Values estimated by a neural network for materials that may not exist

[ML-HSE06+SOC] In0.5Ga0.5Sb/In0.1875Al0.125Ga0.6875Sb grown on In0.125Al0.875Sb(001) (remark: this method failed a lab check): VBM of In0.5Ga0.5Sb relative to In0.1875Al0.125Ga0.6875Sb = 0.12 eV
[ML-r2SCAN] RbPb2Ta3O10 (P4/mmm): ΔEf = -2.61 eV per atom
[ML-r2SCAN+U] NiOs2O6 (#146): effective hole mass = 1.91 m₀
[ML-r2SCAN] Pr18SbOs2O36 (P-1), (001) surface: surface energy per unit area = 0.96 J/m^2
[ML-r2SCAN+rVV10 with HSE06 band edges] PdBi2–1L-GeSe interface (remark: this method failed a lab check): Schottky barrier Φn = 0.73 eV
[ML-HSE06+SOC] Al0.3125Ga0.6875P0.8125Sb0.1875/Al0.875Ga0.125As0.875P0.0625Sb0.0625 grown on InP(110) (remark: this method failed a lab check): VBM of Al0.3125Ga0.6875P0.8125Sb0.1875 relative to Al0.875Ga0.125As0.875P0.0625Sb0.0625 = 0.26 eV
[ML-r2SCAN] Hf6Al2Ir3Pt (#218): ΔEf = -0.88 eV per atom
[ML-r2SCAN] Mo4CSe2 (#189), paired C-on-Se and Se-on-C antisites, charge: 0: energy required to interchange two atoms on nearby lattice sites = 3.35 eV
[ML-r2SCAN] HfSn/InGaP2(001) metal-semiconductor junction: specific interfacial energy = -0.01 J/m^2
[ML-r2SCAN+rVV10 with HSE06 band edges] cubic AlSb(110) on a cubic PbSe(110) substrate: VBM of AlSb relative to PbSe = 0.37 eV
[ML-r2SCAN] LaCo2Ga3 (#191): ΔEf = -0.34 eV per atom
[ML-r2SCAN] CuS/Ga2AsSb(110) metal-semiconductor junction: specific interfacial energy = 0.18 J/m^2
[ML-r2SCAN] amorphous Hf22Te56Se22 (at.%) (remark: a learned potential made the glass): DC dielectric constant = 22.9
[ML-r2SCAN+rVV10 with HSE06 band edges] tetragonal Ta3B2(100)/rhombohedral Ga2O3(0001) interface (remark: this method failed a lab check): Schottky barrier Φn = 0.62 eV
[ML-r2SCAN] Y4Ga3Si10F2 (P42/ncm): unscreened plasma frequency = 2.93 eV
[ML-r2SCAN+rVV10] cubic ZrN(100)/tetragonal Sr2Nb5O9(001) (remark: this method failed a lab check): work of separation (WoS) = 1.80 J/m^2